Calculated results with some random noise added

monoclinic zirconia [P2_1/c, No. 14], H_i–Sr_Zr pair; approximate HSE06 (remark: the host may rearrange around Sr_Zr(0)); association energy (energy released on pairing) for neutral pair from neutral constituents: 4.1 eV